Surrogate-model predictions

| Crystal | Theory | Remark | Result |
|---|---|---|---|
| cubic CsCl(110) with a tetragonal Bi2O2Te(103) overlayer | ML-r2SCAN+rVV10 | - | ideal work of separation (W_sep) 0.36 J/m2 |
| Mg(0001) on top of TaN-ended Ta2N(11−21) (ε-Fe2N type) | ML-r2SCAN+rVV10 | this method has passed no lab check, and failed one on pairs that react | separation work 2.54 J/m2 |
| orthorhombic As2SO6(001) with a rhombohedral Al4C3(0001) overlayer | ML-r2SCAN+rVV10 | - | ideal work of separation (W_sep) 0.53 J/m2 |
| tetragonal RuO2(100) with a tetragonal MnAl(001) overlayer | ML-r2SCAN+rVV10 | - | ideal work of separation (W_sep) 4.32 J/m2 |
| cubic PbSe(111) with a cubic VTc(111) overlayer | ML-r2SCAN+rVV10 | this method failed a lab check: work of separation | ideal work of separation (W_sep) 2.69 J/m2 |
| tetragonal Zr5Te4(100) with a hexagonal NbGe2(10-10) overlayer | ML-r2SCAN+rVV10 | - | ideal work of separation (W_sep) 1.15 J/m2 |
| cubic CdSe(110) with a cubic LaRu2(110) overlayer | ML-r2SCAN+rVV10 | this method failed a lab check: work of separation | ideal work of separation (W_sep) 1.75 J/m2 |
| tetragonal TiAl3(101) with a cubic YbHg(110) overlayer | ML-r2SCAN+rVV10 | - | ideal work of separation (W_sep) 2.31 J/m2 |
| cubic Nb3Te(100) with an orthorhombic ScGe(010) overlayer | ML-r2SCAN+rVV10 | - | ideal work of separation (W_sep) 2.45 J/m2 |
| Ni(111) on top of NaTaO3(120) (orthorhombic perovskite type) | ML-r2SCAN+rVV10 | this method failed a lab check: a work of adhesion's change between two substrates | separation work 1.12 J/m2 |
| Ca(001) on top of NiGe(111) (MnP type) | ML-r2SCAN+rVV10 | this method has passed no lab check, and failed one on pairs that react | separation work 2.19 J/m2 |
| cubic TmAu(100) with a trigonal Sc2C(01-11) overlayer | ML-r2SCAN+rVV10 | - | ideal work of separation (W_sep) 2.52 J/m2 |
| hexagonal Ti3SiC2(10-12) with a cubic NdSb(100) overlayer | ML-r2SCAN+rVV10 | - | ideal work of separation (W_sep) 1.56 J/m2 |
| cubic Pd3Sn(110) with an orthorhombic Cr3C2(100) overlayer | ML-r2SCAN+rVV10 | - | ideal work of separation (W_sep) 3.69 J/m2 |
| cubic Pb(110) with a cubic YZn(110) overlayer | ML-r2SCAN+rVV10 | - | ideal work of separation (W_sep) 1.87 J/m2 |
| tetragonal RuO2(101) with a cubic Cu(110) overlayer | ML-r2SCAN+rVV10 | - | ideal work of separation (W_sep) 1.92 J/m2 |